Properties predicted by machine learning for possibly hypothetical materials.

- CdMg$_5$O$_6$ (space group C2/m), Ni dopant on a Mg site (NiMg): ML-DFT-HSE06 (remark: further charges may be stable) transition level ε(1-/0) measured from the VBM 4.20 eV